Approximate values from a learned model for possibly hypothetical materials (not first-principles results):

ML-r2SCAN meta-GGA gives C3PY5 (C2/m) a Drude plasma frequency calculated with r2SCAN of 0.87 eV.
ML-r2SCAN meta-GGA gives Ca3Ta2 (P4/mbm) a predicted band gap of 0.00 eV.
ML-r2SCAN meta-GGA gives a dilute Sb solute in Zn (Fm-3m) an enthalpy of solution from the pure element of 1.02 eV.
ML-r2SCAN meta-GGA gives AuCa3Zn2 (P4/mmm) a G-modulus of 23.9 GPa.
ML-r2SCAN+rVV10 with HSE06 band edges gives F-43m ZnTe(111)B on P63/mmc MoSe2(0001) a VBO (ZnTe − MoSe2) of 0.74 eV.
ML-r2SCAN+rVV10 gives amorphous In25Se51Te24 (remark: a learned potential made the glass) a density (d) of 5.45 g cm⁻³.
ML-r2SCAN+U predicts that CoTiAs2O6 (C2/c) (at 300 K) has an isotopically pure κ_ph of 3.7 W/(m K).
ML-HSE06 + SOC predicts that InAs0.0625P0.9375/CdS0.625Se0.375 on MgS0.1875Se0.8125(110) (remark: this method failed a lab check) has a CBO (CdS0.625Se0.375 − InAs0.0625P0.9375) of -0.21 eV.
ML-r2SCAN meta-GGA gives the (100) surface of In2S4Te (I4/m) a surface formation energy of 0.26 J m-2.
ML-r2SCAN+rVV10 predicts that the (11-20) surface of Au3Ge (P63cm) has a work function φ of 4.87 eV.
ML-HSE06 hybrid DFT predicts that Ca3TeS2 (P-3m1) has an optical dielectric constant of 5.03.
ML-r2SCAN+rVV10 predicts that Cs2NaTlBr6 (Fm-3m) has a m_e* of 0.35 m_0.
an ML model of the study of a defect (r2SCAN+rVV10, against HSE06's band edges) predicts that nitrogen on the tellurium site in ordered Cd0.2Zn0.8Te (P3m1) (remark: further charges may be stable) has a defect formation energy at mid-gap under the most favorable growth conditions of 1.69 eV.
ML-HSE06 hybrid DFT gives Mg on Zr's site in Mg2ZrO4 (Pbam) (remark: further charges may be stable) an acceptor level (-/0) above E_v of 0.79 eV.
ML-r2SCAN meta-GGA gives O4Sr (P21/c) a ΔE_f of -1.17 eV per atom.
ML-r2SCAN meta-GGA predicts that paired Ta-on-Zr and Zr-on-Ta antisites in C5Ta2Zr3 (R-3m) (charge: 0) has a formation energy of a close antisite pair of -0.06 eV.
ML-r2SCAN meta-GGA predicts that K2Sb4O11 (C2/m) (at 300 K) has an isotopically pure κ_ph of 1.37 W/(m K).
ML-r2SCAN with HSE06 band edges gives Ca5Au3 on Ge(001) (remark: this method failed a lab check) an electron Schottky barrier of 0.27 eV.
an ML model of a dielectric-dependent hybrid + SOC predicts that the BiInO3/KTaO3 heterojunction (substrate: K0.5Na0.5TaO3(001)) (remark: this method failed a lab check) has a CBO (KTaO3 − BiInO3) of -0.65 eV.
ML-r2SCAN with hybrid band edges gives a-Al0.8Ta0.2O1.46B0.16 in contact with GaN (remark: a learned potential made the glass; this method failed a lab check) a CBO (Al0.8Ta0.2O1.46B0.16 − GaN) of 2.51 eV.
ML-HSE06 + SOC predicts that the In0.5Al0.1875Ga0.3125Sb/AlSb heterojunction (substrate: In0.875Al0.125Sb(001)) (remark: this method failed a lab check) has a VBO (In0.5Al0.1875Ga0.3125Sb − AlSb) of 0.23 eV.
ML-r2SCAN+D3 predicts that amorphous Ge29Te54S17 (remark: a learned potential made the glass) has a per-atom formation energy of -0.02 eV per atom.
ML-r2SCAN+rVV10 gives amorphous Zn0.75La0.18Al0.07O1.125 (remark: a learned potential made the glass) an elastic modulus of 85 GPa.
ML-r2SCAN meta-GGA gives vlasovite (Na2O11Si4Zr) (C2/c) a hole mass of 5.1 m_0.
ML-r2SCAN+rVV10 predicts that CeLaNa2Se4 (P2/m) has a ΔE_f of -1.99 eV per atom.
ML-r2SCAN+rVV10 predicts that amorphous Hf0.5Ti0.34Si0.16O2 (remark: a learned potential made the glass) has an elastic modulus of 123 GPa.
ML-HSE06 + SOC gives the AlxGa1−xP (x = 0.75)/In0.375Al0.25Ga0.375P heterojunction (substrate: GaAs(001)) (remark: this method failed a lab check) a VBO (Al0.75Ga0.25P − In0.375Al0.25Ga0.375P) of -0.15 eV.
ML-r2SCAN meta-GGA predicts that amorphous Si0.46Y0.43Al0.11O1.73 (remark: a learned potential made the glass) has a static dielectric constant ε_0 of 10.2.
ML-DFT (PBEsol) predicts that Be3C6GaSi8W3 (P4/mmm) has an electron-phonon resistivity at 300 K of 19.1 μΩ cm.
ML-r2SCAN with HSE06 band edges gives As on N's site in Ga3ScN4 (P-43m) (remark: further charges may be stable) a donor level (0/+) above E_v of 0.92 eV.
ML-HSE06 hybrid DFT predicts that C on N's site in SrBe2N2 (I4/mcm) (remark: further charges may be stable) has a donor level (0/+) above E_v of 0.69 eV.
ML-HSE06 hybrid DFT predicts that the (001) surface of F12Sb2Zn (P-1) (from the bulk band edges) has an IP of 12.06 eV.